All results below come from a machine-learned surrogate that estimates what the named method would give; none is a calculation or measurement. Some random noise has been added.

Estimated r2SCAN+rVV10 work of adhesion (energy per area to part the interface into relaxed surfaces, leaving the impurity where the energy is lower) for the Ir(111)/delafossite-type PtCoO2(01-12) boundary decorated with Al at a dose of 7.2e14 cm^-2 (remark: this method has passed no lab check, and failed one on pairs that react): about 3.17 J/m2.
Entry for Au(111) on rock salt-type SrO(001) with 7.6e14 B atoms per square centimetre where the two meet (remark: not checked against measurements): estimated r2SCAN relaxed adhesion energy (work per area to split the interface, minimized over which surface keeps the impurity) = 1.6 J/m2.
Going by estimated r2SCAN+rVV10, the relaxed work of adhesion for Pd(001) bonded to Pd-ended delafossite-type PdCoO2(0001) with Cl impurities at 4.9e14 cm⁻² in between (remark: this method has passed no lab check, and failed one on pairs that react) should be about 0.9 J/m2.
For the relaxed separation energy per unit area for an interface holding Cl impurities at 7.9e14 cm⁻² between Sb(0001) and fluorite-type CaF2(111) (remark: this method failed a lab check: a work of adhesion's change between two substrates), the estimated r2SCAN+rVV10 value is about 0.46 J/m².
Estimated r2SCAN predicts the relaxed film-substrate work of separation for Zn(0001) deposited over B at a dose of 5.5e14 cm^-2 on Ta2C(01-12) (anti-CdI2 structure) (remark: not checked against measurements) to be 2.30 J/m².
The estimated r2SCAN+rVV10 functional places the relaxed work of separation (cost per unit area of detaching the film, with the impurity on the more favourable face) for an interface holding 5.6e14 B atoms per square centimetre between Ir(111) and CeO2(111) (fluorite structure) (remark: this method failed a lab check: a work of adhesion's change between two substrates) at about 2.73 J/m².
The work of separation after relaxation for Co(0001) in contact with fluorite-type ThO2(111) across an interface containing 2.1 C atoms per square nanometre (remark: not checked against measurements), according to estimated r2SCAN, is 1.3 J/m².
With the estimated r2SCAN functional, the relaxed separation work (lower of the values for leaving the impurity on the film or on the substrate) for CuPd(110) bonded to delafossite-type PtCoO2(11-20) with O at 0.20 monolayer coverage in between (remark: not checked against measurements) works out to 1.90 J/m².
With the estimated r2SCAN+rVV10 functional, the separation energy per unit area (after relaxation, impurity kept on the side that minimizes the energy) for Pb(001) in contact with WSi2(110) (molybdenum disilicide structure) across an interface containing 13.4 atoms/nm² of P (remark: this method has passed no lab check, and failed one on pairs that react) works out to 0.7 J/m2.
For a system consisting of Ru(0001) on spinel-type MgGa2O4(001) with 7.2e14 atoms/cm² of Si between them (remark: this method failed a lab check: a work of adhesion's change between two substrates), the estimated r2SCAN+rVV10 film-substrate work of separation (including relaxation, with the impurity remaining on the surface where it is more stable) is about 1.66 J/m².
Our estimated r2SCAN estimate of the relaxed separation work (lower of the values for leaving the impurity on the film or on the substrate) for Au(001) bonded to TaN-ended Ta2N(10-11) (ε-Fe2N structure) with a sheet density of 3.5e14 Cl atoms per cm² in between (remark: not checked against measurements) is 0.7 J/m².
The estimated r2SCAN+rVV10 relaxed work of separation (impurity left on the energetically preferred surface) for the Ag(111)/TiSi2(001) (C49 structure) interface with 9.8 B atoms per square nanometre (remark: this method has passed no lab check, and failed one on pairs that react) is 1.8 J/m2.
Turning to the Ni(111)/SnO2(100) (rutile structure) junction incorporating C at an areal density of 3.3 nm^-2 (remark: this method failed a lab check: a work of adhesion's change between two substrates), the estimated r2SCAN+rVV10 relaxed work of separation amounts to about 1.64 J/m2.
At the estimated r2SCAN+rVV10 level, the work of separation (relaxed separated slabs minus the joined interface, per unit area, with the impurity on its preferred side) for the Cu(111)-on-Ti-ended Ti2SC(0001) (211 MAX structure) interface carrying 2/3 ML of C (remark: this method has passed no lab check, and failed one on pairs that react) is 1.8 J/m2.
The estimated r2SCAN+rVV10 relaxed interfacial work of separation for Rh(111) deposited over B at a coverage of 0.33 ML on Ga2O3(100) (β-gallia structure) (remark: this method failed a lab check: a work of adhesion's change between two substrates) is 1.4 J/m2.
